Predictions of a model fitted to DFT for real and hypothetical materials (not calculations).

Compound; Symmetry; Case; Functional; Work function [eV]
SrPt2Al5; Fmmm; (110) surface plane; ML-r2SCAN; 3.53
Ca2GaGe2; Immm; (121) surface plane; ML-r2SCAN; 3.45